TlSbPo2 (space group P6_3/mmc) was studied in ML-HSE06, where its estimated energy gap equals 0.0 eV.
Within ML-HSE06, AcAl4W3N11 (space group P-1) is found to have an estimated energy gap of 3.6 eV.
Within ML-HSE06, CoSe2 (space group P63/mmc) is found to have an estimated energy gap of 0.0 eV.
Within ML-HSE06, Zr2S3 (space group C2/m) is found to have an estimated energy gap of 0.0 eV.
Within ML-HSE06, KNbCl6 (space group C2/c) is found to have an estimated energy gap of 3.3 eV.
CaO2 (space group P4_2/mnm) was studied in ML-GW (G₀W₀@HSE06), where its estimated energy gap equals 7.2 eV.
Within ML-HSE06, MnSbF4 (space group I4_1/amd) is found to have an estimated energy gap of 0.9 eV.
Cu2PaTe3 (space group C2/m) was studied in ML-HSE06, where its estimated energy gap equals 1.2 eV.
Rb2Li2PaSe4 (space group C2/m) was studied in ML-HSE06, where its estimated energy gap equals 2.4 eV.
Rb3KMn2Cl9 (space group P-3m1) was studied in ML-HSE06, where its estimated energy gap equals 0.0 eV.
Ca2MgBe6Al3As9 (space group P6_3) was studied in ML-HSE06, where its estimated energy gap equals 1.3 eV.
Mg2ICl3 (space group P-3m1) was studied in ML-HSE06, where its estimated energy gap equals 5.4 eV.
KCuSc2O4 (space group P-6m2) was studied in ML-HSE06, where its estimated energy gap equals 3.8 eV.
La4SnTe2S (space group Imma) was studied in ML-HSE06, where its estimated energy gap equals 0.0 eV.
Within ML-HSE06, K3Sb(PO3)3F3 (space group Cmc2_1) is found to have an estimated energy gap of 6.1 eV.
La2Ca2Th5Se10 (space group I4/mmm) was studied in ML-HSE06, where its estimated energy gap equals 0.0 eV.
Within ML-DD-RSH-CAM with spin-orbit coupling, Ca6HfZr3S14 (space group I4_1/amd) is found to have an estimated energy gap of 2.6 eV.
NiCoCrO4 (space group Pnna) was studied in ML-HSE06, where its estimated energy gap equals 3.3 eV.
Within ML-HSE06, BaAg2F6 (space group P-31m) is found to have an estimated energy gap of 1.0 eV.
Ni2(PO4)3 (space group R-3) was studied in ML-HSE06, where its estimated energy gap equals 0.5 eV.
Within ML-HSE06, Sc2Zr2S7 (space group Fd-3m) is found to have an estimated energy gap of 1.4 eV.
Within ML-HSE06, TiCo3TeIr2 (space group Pmna) is found to have an estimated energy gap of 0.0 eV.
Within ML-HSEsol, Ag2CdGeO4 (space group P21) is found to have an estimated energy gap of 1.4 eV.
CaGeSeO6 (space group P-6c2) was studied in ML-HSE06, where its estimated energy gap equals 4.9 eV.
Within ML-HSE06, Cu2MgI4 (space group I4_1/a) is found to have an estimated energy gap of 3.5 eV.
C15H15N3CaCr (space group P-1) was studied in ML-HSE06, where its estimated energy gap equals 3.7 eV.
Within ML-DD-RSH-CAM with spin-orbit coupling, Sr3Sb2O8 (space group R-3m) is found to have an estimated energy gap of 6.3 eV.
Within ML-HSE06, CsNa6Tl3Hg3Cl16 (space group Cm) is found to have an estimated energy gap of 3.8 eV.
TlNa3Ca2Si2S8 (space group P2) was studied in ML-HSE06, where its estimated energy gap equals 3.5 eV.
HgCu3Al2As2S4 (space group Pmn2_1) was studied in ML-HSE06, where its estimated energy gap equals 0.0 eV.
CsB3S5 (space group P2_12_12_1) was studied in ML-GW (G₀W₀@r²SCAN), where its estimated energy gap equals 4.9 eV.
Within ML-HSE06, Zn3In2SeS5 (space group R3) is found to have an estimated energy gap of 2.4 eV.